{"formula": "2L-Sb₂TeS₂", "xc": "ML-r2SCAN+rVV10", "remark": "this method failed a lab check", "work of separation [J/m²]": 0.30}
{"formula": "Cu solute in Rh at 450 K", "xc": "ML-DFT-r2SCAN", "free energy of segregation to grain boundaries [eV]": -0.2}
{"formula": "Bi₁₄Hf₈Nb₇Sb₂Ti", "sg": "Amm2", "xc": "ML-DFT-r2SCAN", "predicted band gap [eV]": 0.0}
{"formula": "CaAg3Zn", "sg": "I4mm", "xc": "ML-DFT-HSE06", "predicted band gap [eV]": 0.0}